# Predictions of a model fitted to DFT

Compound	Theory	Remark	Result
tetragonal TeO₂(100) with a matlockite-type PbBrF(001) overlayer	ML-r2SCAN+rVV10 with HSE06 band edges	-	ΔEv (PbBrF relative to TeO₂) -1.00 eV
trigonal HfS₂(0001) with a cubic PbSe(111) overlayer, lattice match 2	ML-r2SCAN+rVV10 with HSE06 band edges	-	ΔEv (PbSe relative to HfS₂) 1.68 eV
monoclinic LaNbO₄(221̄) with a cubic MgRh₂O₄(110) overlayer	ML-r2SCAN+rVV10 with HSE06 band edges	-	ΔEv (MgRh₂O₄ relative to LaNbO₄) 1.70 eV
R-3m Ba3P2O8(0001) on Fd-3m Y2Ti2O7(110)	ML-r2SCAN+rVV10 with HSE06 band edges	-	ΔEv (Ba₃P₂O₈ relative to Y₂Ti₂O₇) 0.11 eV
perovskite CaSnO₃(001) with a monoclinic Zn₂V₂O₇(021) overlayer	ML-r2SCAN+rVV10 with HSE06 band edges	-	ΔEv (Zn₂V₂O₇ relative to CaSnO₃) 0.16 eV
hexagonal ZnS(101̄0) [4H polytype] with a cubic C(111) overlayer	ML-r2SCAN+rVV10 with HSE06 band edges	-	ΔEv (C relative to ZnS) 0.26 eV
rhombohedral B(112̄0) with a rhombohedral BaNiF₆(101̄0) overlayer	ML-r2SCAN+rVV10 with HSE06 band edges	-	ΔEv (BaNiF₆ relative to B) -3.77 eV
Imma Zn2SnO4(011) [spinel (111)] on Cmcm Sr3Sn2O7(100)	ML-r2SCAN+rVV10 with HSE06 band edges	-	ΔEv (Zn₂SnO₄ relative to Sr₃Sn₂O₇) -0.06 eV
cubic CuBr(110) with a trigonal Ho₂O₂Se(0001) overlayer	ML-r2SCAN+rVV10 with HSE06 band edges	4f levels left out	ΔEv (Ho₂O₂Se relative to CuBr) 0.07 eV
Fm-3m K2O(111) on Cm ScAl3N4(010) [wurtzite (11-20)]	ML-r2SCAN+rVV10 with HSE06 band edges	-	ΔEv (K₂O relative to ScAl₃N₄) 2.09 eV
P4/nmm LaSF(001) on Pnma GeSe(100)	ML-r2SCAN+rVV10 with HSE06 band edges	-	ΔEv (LaSF relative to GeSe) -1.98 eV
Pm-3m CsAu(110) on I-42d CuGaS2(101)	ML-r2SCAN+rVV10 with HSE06 band edges	-	ΔEv (CsAu relative to CuGaS₂) 0.30 eV